ML-r2SCAN predicts that non-crystalline FeNb (atomic ratio Fe:Nb = 84:16) (remark: a learned potential made the glass; the modulus is about 15% above a fully relaxed glass's) has a Young's modulus of 141 GPa.

ML-r2SCAN+rVV10 gives Zr–Al–Si–O glass (21.8 at.% Zr, 7.6 at.% Al, 5.2 at.% Si and 65.4 at.% O) (remark: a learned potential made the glass) a Young's modulus of 129 GPa.

ML-r2SCAN+rVV10 predicts that SrCH glass (atomic ratio Sr:C:H = 30:49:21, density 1.965 g/cm³) (remark: a learned potential made the glass) has a Young's modulus of 55 GPa.

ML-r2SCAN+rVV10 gives Hf–Si–P–O glass (19.8 at.% Hf, 11.2 at.% Si, 2 at.% P and 67 at.% O) (remark: a learned potential made the glass) a Young's modulus of 102 GPa.

ML-r2SCAN+rVV10 gives Ta–Na–O glass (21.2 at.% Ta, 17.3 at.% Na and 61.5 at.% O) (remark: a learned potential made the glass) a Young's modulus of 64 GPa.

ML-r2SCAN+rVV10 predicts that GeSiSbTe glass (atomic ratio Ge:Si:Sb:Te = 23:15:10:52) (remark: a learned potential made the glass) has a Young's modulus of 23 GPa.

ML-r2SCAN+rVV10 predicts that B–Hf–Si–O glass (31.2 at.% B, 5.4 at.% Hf, 1.9 at.% Si and 61.5 at.% O) (remark: a learned potential made the glass) has a Young's modulus of 44 GPa.

ML-r2SCAN+rVV10 gives SbTeS glass (atomic ratio Sb:Te:S = 20:9:71) (remark: a learned potential made the glass) a Young's modulus of 16 GPa.

ML-r2SCAN+rVV10 gives Ga–Sn–Te–O glass (24.7 at.% Ga, 10.1 at.% Sn, 2.6 at.% Te and 62.5 at.% O) (remark: a learned potential made the glass) a Young's modulus of 118 GPa.

ML-r2SCAN gives non-crystalline ZrTaCuP (atomic ratio Zr:Ta:Cu:P = 49:18:13:20) (remark: a learned potential made the glass; the modulus is about 15% above a fully relaxed glass's) a Young's modulus of 118 GPa.

ML-r2SCAN+rVV10 predicts that La–Nb–Ga–O glass (12.6 at.% La, 12.6 at.% Nb, 9.8 at.% Ga and 65 at.% O) (remark: a learned potential made the glass) has a Young's modulus of 81 GPa.

ML-r2SCAN+rVV10 gives P–Ga–O glass (24.9 at.% P, 5.1 at.% Ga and 70 at.% O) (remark: a learned potential made the glass) a Young's modulus of 54 GPa.

ML-r2SCAN+rVV10 predicts that amorphous Zn72Ga10In9W9 oxide (remark: a learned potential made the glass) has a Young's modulus of 89 GPa.

ML-r2SCAN+rVV10 gives Hf–Sc–Al–O–N glass (20.3 at.% Hf, 10.6 at.% Sc, 8.2 at.% Al, 45.1 at.% O and 15.8 at.% N) (remark: a learned potential made the glass) a Young's modulus of 155 GPa.

ML-r2SCAN gives amorphous Co53Al25Ta22 (remark: a learned potential made the glass; the modulus is about 15% above a fully relaxed glass's) a Young's modulus of 166 GPa.

ML-r2SCAN+rVV10 predicts that Zr–La–Ba–O glass (17.3 at.% Zr, 15.4 at.% La, 4.9 at.% Ba and 62.5 at.% O) (remark: a learned potential made the glass) has a Young's modulus of 89 GPa.